Machine-learning estimates, not calculations

Task: estimate the ML-predicted r2SCAN+rVV10 result for Fm-3m NdS(100) on Fm-3m NaF(100) (remark: this method failed a lab check: work of separation).
Answer: work of separation 0.48 J/m2

Q: What does ML-predicted r2SCAN+rVV10 give for I4/m Zr5Te4(110) on P31c Si3N4(10-10) (remark: this method failed a lab check: work of separation)?
A: The work of separation is 1.74 J/m2.

Task: estimate the ML-predicted r2SCAN+rVV10 result for a tetragonal Sn(101)/orthorhombic SnS(100) stack (remark: this method failed a lab check: work of separation).
Answer: work of separation 0.46 J/m2

Q: What does ML-predicted r2SCAN+rVV10 give for a B2 YAg(110)/hexagonal YGa₂(112̄0) stack?
A: The work of separation is 2.31 J/m2.

Q: What does ML-predicted r2SCAN+rVV10 give for the YAlO₃(001)–Ag(001) interface (remark: this method failed a lab check: a work of adhesion's change between two substrates)?
A: The work of separation is 0.92 J/m2.

Task: estimate the ML-predicted r2SCAN+rVV10 result for a monoclinic NbTe₂(201̄)/hexagonal Ho(101̄1) stack.
Answer: work of separation 1.87 J/m2

Task: estimate the ML-predicted r2SCAN+rVV10 result for an orthorhombic PtGe(001)/rock-salt TbTe(100) stack.
Answer: work of separation 1.41 J/m2

Task: estimate the ML-predicted r2SCAN+rVV10 result for Pm-3m ZrRu(110) on Pmmn Cu3Al(100).
Answer: work of separation 3.77 J/m2

Q: What does ML-predicted r2SCAN+rVV10 give for R-3m HgIn(01-12) on I4/mmm TiGa3(112)?
A: The work of separation is 1.44 J/m2.

Q: What does ML-predicted r2SCAN+rVV10 give for the WSi₂(110)–Pd(001) interface (remark: this method has passed no lab check, and failed one on pairs that react)?
A: The work of separation is 4.37 J/m2.

Q: What does ML-predicted r2SCAN+rVV10 give for an orthorhombic AuSn₄(110)/cubic TaN(100) stack?
A: The work of separation is 1.09 J/m2.

Task: estimate the ML-predicted r2SCAN+rVV10 result for a tetragonal ZnF₂(110)/orthorhombic RuSb₂(110) stack.
Answer: work of separation 0.5 J/m2

Q: What does ML-predicted r2SCAN+rVV10 give for Sb(0001) on YPO4(100) (zircon structure) (remark: this method failed a lab check: a work of adhesion's change between two substrates)?
A: The work of separation is 0.33 J/m2.

Task: estimate the ML-predicted r2SCAN+rVV10 result for a hexagonal AlB₂(0001)/rhombohedral KSmS₂(0001) stack (remark: this method failed a lab check: work of separation).
Answer: work of separation 0.33 J/m2

Q: What does ML-predicted r2SCAN+rVV10 give for a cubic Fe₃O₄(111)/tetragonal TiAl(101) stack?
A: The work of separation is 3.09 J/m2.

Q: What does ML-predicted r2SCAN+rVV10 give for a monoclinic TaSe₃(001)/hexagonal Mg(101̄0) stack?
A: The work of separation is 1.13 J/m2.

Q: What does ML-predicted r2SCAN+rVV10 give for P6222 NbGe2(10-10) on P-43m Cu3TaSe4(110) (remark: this method failed a lab check: work of separation)?
A: The work of separation is 1.22 J/m2.

Q: What does ML-predicted r2SCAN+rVV10 give for an orthorhombic Ag₃Sn(001)/rhombohedral Bi₃Se₄(0001) stack?
A: The work of separation is 0.51 J/m2.

Q: What does ML-predicted r2SCAN+rVV10 give for P21/c Co2Al9(101) on P63/mmc Mg(0001)?
A: The work of separation is 2.04 J/m2.

Task: estimate the ML-predicted r2SCAN+rVV10 result for an orthorhombic Ca₂Si(001)/pyrochlore Ca₂Ta₂O₇(100) stack.
Answer: work of separation 1.81 J/m2

Task: estimate the ML-predicted r2SCAN+rVV10 result for a MAX-phase Ti₂GaN(0001)/rhombohedral TlBiS₂(011̄2) stack (remark: this method failed a lab check: work of separation).
Answer: work of separation 2.82 J/m2

Task: estimate the ML-predicted r2SCAN+rVV10 result for I4/mmm WSi2(101) on P63mc ZnO(0001)A (remark: this method failed a lab check: work of separation).
Answer: work of separation 2.23 J/m2

Q: What does ML-predicted r2SCAN+rVV10 give for a bcc Mo(100)/wurtz-stannite AgCd₂GaS₄(100) stack (remark: this method failed a lab check: work of separation)?
A: The work of separation is 2.75 J/m2.

Task: estimate the ML-predicted r2SCAN+rVV10 result for a monoclinic TaSe₃(001)/orthorhombic K₂PtS₂(001) stack (remark: this method failed a lab check: work of separation).
Answer: work of separation 0.45 J/m2

Q: What does ML-predicted r2SCAN+rVV10 give for a rock-salt PaAs(100)/hexagonal NbB₂(0001) stack?
A: The work of separation is 3.4 J/m2.

Task: estimate the ML-predicted r2SCAN+rVV10 result for Ce(111) on YTaO4(−111) (M′-fergusonite structure) (remark: this method failed a lab check: a work of adhesion's change between two substrates).
Answer: work of separation 1.63 J/m2

Task: estimate the ML-predicted r2SCAN+rVV10 result for an orthorhombic Ag₃Sn(001)/cubic HoTl(100) stack.
Answer: work of separation 2.3 J/m2

Task: estimate the ML-predicted r2SCAN+rVV10 result for a rhombohedral Ni₃S₂(011̄2)/rhombohedral Pd₂₀Te₇(011̄2) stack.
Answer: work of separation 2.1 J/m2

Task: estimate the ML-predicted r2SCAN+rVV10 result for a cubic Sc₃InN(110)/cubic BaF₂(110) stack (remark: this method failed a lab check: work of separation).
Answer: work of separation 1.63 J/m2

Q: What does ML-predicted r2SCAN+rVV10 give for P63/mcm Zr5Al3C(0001) on Fddd TiSi2(010)?
A: The work of separation is 3.79 J/m2.

Task: estimate the ML-predicted r2SCAN+rVV10 result for an orthorhombic IrGe(001)/NiAs-type RhTe(101̄0) stack.
Answer: work of separation 1.37 J/m2

Task: estimate the ML-predicted r2SCAN+rVV10 result for a cubic Cu₃NbS₄(110)/rhombohedral ZnSnF₆(011̄2) stack.
Answer: work of separation 0.54 J/m2